# Machine-learning estimates for known or invented materials

compound  space group  method  predicted electronic band gap [eV]
Mn3S5Au  I-43d  ML-r2SCAN+U  0.00